A fitted model's guesses for materials that may not exist (not first-principles results)

Within ML-r2SCAN+rVV10, the (110) surface of La3GaTe6 in Cmc21 is found to have an ionization potential of 4.79 eV. Within ML-r2SCAN+U+rVV10, a (001) slab of Sr2ZnCoO4 in P21/m is found to have an ionization potential of 3.77 eV.